Output of a DFT surrogate for materials that may not exist:

Within ML-r2SCAN+rVV10 shifted to the HSE06 gap, TaF5 (space group C2/m) is found to have an E_onset (direct absorption, α = 10/μm) of 8.31 eV.

Within ML-r2SCAN+rVV10 shifted to the HSE06 gap, RbKHfCl6 (space group P312) is found to have an E_onset (direct absorption, α = 10/μm) of 5.97 eV.

tetragonal Cs2RbCd2F7 (space group I4/mmm) was studied in ML-r2SCAN shifted to the HSE06 gap, where its E_onset (direct absorption, α = 10/μm) equals 7.54 eV.

rhombohedral SrBi2RuS6 (space group R3) was studied in ML-r2SCAN shifted to the HSE06 gap, where its E_onset (direct absorption, α = 10/μm) equals 1.53 eV.

trigonal Ba3HfGe2O9 (space group P-3m1) was studied in ML-r2SCAN shifted to the HSE06 gap, where its E_onset (direct absorption, α = 10/μm) equals 5.16 eV.

Within ML-r2SCAN+rVV10 shifted to the HSE06 gap, orthorhombic CsRb2CaBr5 (space group Immm) is found to have an E_onset (direct absorption, α = 10/μm) of 6.21 eV.

rhombohedral C5F5Br5O5 (space group R3m) was studied in ML-r2SCAN+rVV10 shifted to the HSE06 gap, where its E_onset (direct absorption, α = 10/μm) equals 7.00 eV.

Within ML-r2SCAN shifted to the HSE06 gap, monoclinic KY2AgS4O16 (space group P2/c) is found to have an E_onset (direct absorption, α = 10/μm) of 8.09 eV.

Within ML-r2SCAN+rVV10 shifted to the HSE06 gap, triclinic O10H16Br2N2Ni (space group P-1) is found to have an E_onset (direct absorption, α = 10/μm) of 6.53 eV.

Within ML-r2SCAN shifted to the HSE06 gap, triclinic Ca2BiV3O11 (space group P-1) is found to have an E_onset (direct absorption, α = 10/μm) of 4.26 eV.

Within ML-r2SCAN+rVV10 shifted to the HSE06 gap, C27H33As3O5 (space group P-1) is found to have an E_onset (direct absorption, α = 10/μm) of 4.99 eV.

Within ML-r2SCAN shifted to the HSE06 gap, monoclinic C2H5N5 (space group P21/c) is found to have an E_onset (direct absorption, α = 10/μm) of 5.61 eV.

Within ML-r2SCAN shifted to the HSE06 gap, orthorhombic Sn3GeF16 (space group Fdd2) is found to have an E_onset (direct absorption, α = 10/μm) of 7.19 eV.

SrZnO2 (space group P4/mmm) was studied in ML-r2SCAN shifted to the HSE06 gap, where its E_onset (direct absorption, α = 10/μm) equals 3.90 eV.

Within ML-r2SCAN+U shifted to the HSE06 gap, CoFe2In3GaO10 (space group R3m) is found to have an E_onset (direct absorption, α = 10/μm) of 3.76 eV.

Within ML-r2SCAN+rVV10 shifted to the HSE06 gap, tetragonal Pb3Re2NBr10 (space group I4/mmm) is found to have an E_onset (direct absorption, α = 10/μm) of 2.20 eV.

Within ML-r2SCAN shifted to the HSE06 gap, monoclinic SrZr(PO4)2 (space group C2/m) is found to have an E_onset (direct absorption, α = 10/μm) of 6.67 eV.

Cd(C2NF3)2(AsF6)2 (space group P21/c) was studied in ML-r2SCAN+rVV10 shifted to the HSE06 gap, where its E_onset (direct absorption, α = 10/μm) equals 8.61 eV.

triclinic BaSiGeTe4As4 (space group P-1) was studied in ML-r2SCAN+rVV10 shifted to the HSE06 gap, where its E_onset (direct absorption, α = 10/μm) equals 1.88 eV.

SnGeF6 (space group Ima2) was studied in ML-r2SCAN shifted to the HSE06 gap, where its E_onset (direct absorption, α = 10/μm) equals 5.83 eV.

Within ML-r2SCAN shifted to the HSE06 gap, monoclinic CuSi2N3 (space group Cc) is found to have an E_onset (direct absorption, α = 10/μm) of 4.71 eV.

Within ML-r2SCAN+rVV10 shifted to the HSE06 gap, rhombohedral TlTmTe2 (space group R-3m) is found to have an E_onset (direct absorption, α = 10/μm) of 2.86 eV.

trigonal SnSeS (space group P3m1) was studied in ML-r2SCAN+rVV10 shifted to the HSE06 gap, where its E_onset (direct absorption, α = 10/μm) equals 2.71 eV.

Within ML-r2SCAN shifted to the HSE06 gap, orthorhombic CsLiLa2O4 (space group Cmcm) is found to have an E_onset (direct absorption, α = 10/μm) of 5.59 eV.